Ta2W3 in #123 / ML-r²SCAN / imaginary dielectric function ε2 (interband only) at 2 eV 19.1
Ta5MnSiMo4Pt3 in #38 / ML-r²SCAN / imaginary dielectric function ε2 (interband only) at 2 eV 31.9
YCoAs in #62 / ML-r²SCAN / imaginary dielectric function ε2 (interband only) at 2 eV 16.0
SrZr4Al5 in #221 / ML-r²SCAN / imaginary dielectric function ε2 (interband only) at 2 eV 23.0
AlCu8PN in #186 / ML-r²SCAN / imaginary dielectric function ε2 (interband only) at 2 eV 15.9
SrCu2Ag5 in #71 / ML-r²SCAN / imaginary dielectric function ε2 (interband only) at 2 eV 7.3
Y4Pt5In in #12 / ML-r²SCAN / imaginary dielectric function ε2 (interband only) at 2 eV 13.7
CaSi2Ag3 in #8 / ML-r²SCAN / imaginary dielectric function ε2 (interband only) at 2 eV 12.7
HfZrZn in #123 / ML-r²SCAN / imaginary dielectric function ε2 (interband only) at 2 eV 22.9
In3GeGa3 in #12 / ML-r²SCAN / imaginary dielectric function ε2 (interband only) at 2 eV 30.5
Ti3MoY2 in #65 / ML-r²SCAN / imaginary dielectric function ε2 (interband only) at 2 eV 21.6
Ru8SiGe2 in #10 / ML-r²SCAN / imaginary dielectric function ε2 (interband only) at 2 eV 35.9
ZnAs2Sn2 in #127 / ML-r²SCAN / imaginary dielectric function ε2 (interband only) at 2 eV 26.0
BaNbMn in #129 / ML-r2SCAN+rVV10 / imaginary dielectric function ε2 (interband only) at 2 eV 16.0
MgAl2In2Mo6Pd in Pm-3 / ML-r²SCAN / imaginary dielectric function ε2 (interband only) at 2 eV 25.5
ScMgIn2 in #119 / ML-r²SCAN / imaginary dielectric function ε2 (interband only) at 2 eV 24.1